Ag$_2$BaGeSe$_3$S in No. 8; ML-r²SCAN; formation energy per atom -0.9 eV atom⁻¹